{"compound": "NaVO₄", "space_group": "Pnc2", "method": "ML-r²SCAN", "minimum lattice thermal conductivity [W m⁻¹ K⁻¹]": 1.00}
{"compound": "KSr₇Ir₄Ta₄O₂₄", "space_group": "P4̄", "method": "ML-r²SCAN", "cohesive energy Ec [eV/atom]": 6.19}
{"compound": "Li₂ScTcN₄", "space_group": "Pmn2₁", "method": "ML-r²SCAN", "hole effective mass along the c axis [m₀]": 3.4}
{"compound": "Cs2W4O13", "space_group": "P21/m", "method": "ML-r2SCAN with spin–orbit coupling", "bandgap (r2SCAN, SOC included) [eV]": 2.92}
{"compound": "BaRa₃Sc₈Se₁₆", "space_group": "Pnma", "method": "ML-r²SCAN", "phonon free energy at 298 K [meV atom⁻¹]": -37}
{"compound": "SrCu(PO₄)₂", "space_group": "P1̄", "method": "ML-r2SCAN+U", "band-gap shift per unit pressure [meV/GPa]": -4}
{"compound": "VIn₃", "space_group": "Pm3̄m", "method": "ML-r²SCAN", "imaginary part of the dielectric function at 633 nm": 27.3}
{"compound": "Na₂MoGeO₄", "space_group": "P1", "method": "ML-r2SCAN+U and HSE06", "total IR intensity [km/mol]": 5098}
{"compound": "BeAlCrO₄", "space_group": "Pnma", "method": "ML-r2SCAN+U", "ΔE to next VB (same spin) [eV]": 0.005}
{"compound": "ScMg₄Ag", "space_group": "P4/mmm", "method": "ML-r²SCAN", "cohesive energy Ec [eV/atom]": 2.34}
{"compound": "aluminum antimonide (110) [F4̄3m]/copper indium diselenide (110) [I4̄2d] heterojunction, lattice match 2", "method": "ML-r2SCAN+rVV10 with HSE06 band edges", "barrier height for electrons going from CuInSe₂ to AlSb [eV]": 1.18}
{"compound": "Hg₂Ni₃O₈", "space_group": "C2/m", "method": "ML-r²SCAN", "ΔE to next VB (same spin) [eV]": 0.079}
{"compound": "Hf₃Fe₈Bi₂PdAu", "space_group": "P6₃/mmc", "method": "ML-r²SCAN", "spin polarization at the Fermi level [%]": -27}
{"compound": "ZnMnGaSe₃", "space_group": "Cm", "method": "ML-r²SCAN", "Poisson's ratio": 0.331}
{"compound": "Li₂SrSnF₈", "space_group": "I4̄", "method": "ML-HSE", "predicted SOC-corrected band gap [eV]": 7.46}
{"compound": "CaSi₆", "space_group": "Cmcm", "method": "ML-r²SCAN", "dip position in the reflection spectrum [nm]": 652}
{"compound": "strontium orthotitanate (001) [I4/mmm] with a silica(101) [P4₁2₁2] overlayer", "method": "ML-r2SCAN+rVV10", "shortest nearest-neighbour distance across the interface [Å]": 1.58}
{"compound": "Ti₂Zn₃Sn₃", "space_group": "Pmmm", "method": "ML-r²SCAN", "ε2 at 3 eV excluding the intraband (Drude) term": 17.9}
{"compound": "SbP₂Se", "space_group": "Pm", "method": "ML-r2SCAN+rVV10", "spectral reflectance R(λ) at 450 nm [%]": 45.1}
{"compound": "Nb₃CoAl", "space_group": "C2/m", "method": "ML-r²SCAN", "largest spin magnetic moment in an atom-centered sphere [μB]": 0.98}
{"compound": "LaP₂Ga₂", "space_group": "P4/nmm", "method": "ML-r²SCAN", "DOS(EF) [per eV per atom]": 0.261}
{"compound": "V4HgGePd9Au9", "space_group": "C2/m", "method": "ML-r²SCAN", "ωp,max [eV]": 2.96}
{"compound": "Bi7WSi8O28", "space_group": "P1", "method": "ML-r²SCAN", "electron m* (∥ c) [m₀]": 2.12}
{"compound": "K2MgP4O12", "space_group": "I-4", "method": "ML-r²SCAN", "phonon free energy at 100 K [meV atom⁻¹]": 90.7}
{"compound": "NiRh₂Pt₆", "space_group": "C2/m", "method": "ML-r²SCAN", "elastic stiffness constant C66 [GPa]": 119.6}
{"compound": "Mg(AgO)2(PO4)2", "space_group": "P21/c", "method": "ML-r2SCAN+U", "θD [K]": 399}
{"compound": "YCu₅(101̄0) [P6/mmm] with a LaPt₂(111) [Fd3̄m] overlayer", "method": "ML-r2SCAN+rVV10", "Φ(LaPt₂) − Φ(YCu₅) [eV]": -0.15}
{"compound": "Sb3Te7", "space_group": "I4/mmm", "method": "ML-r2SCAN+rVV10", "total density of states (TDOS) at EF [per eV per atom]": 0.428}
{"compound": "Nb₂V₂GeSe₄S₄", "space_group": "F4̄3m", "method": "ML-r²SCAN", "degree of transport spin polarisation [%]": -18}
{"compound": "NiSCl4", "space_group": "Pmn21", "system": "at 300 K", "method": "ML-r2SCAN+U", "percent 4-phonon contribution to τ⁻¹ of heat-carrying phonons": 13.5}
{"compound": "Ni₂Sc₃O₆", "space_group": "C2/m", "method": "ML-r²SCAN", "ωp,max [eV]": 1.93}
{"compound": "NiHgSi₂", "space_group": "P3̄m1", "method": "ML-r²SCAN", "Poisson's ratio": 0.353}